Machine-learning estimates, not calculations

We ran ML-predicted hybrid DFT (HSE06) on the C interstitial next to substitutional Ti (Cᵢ–Ti_Ge) in diamond-cubic germanium [Fd3̄m, cubic] and found that its binding energy (positive if they attract) (Fermi level at the conduction band's bottom) is 0.62 eV.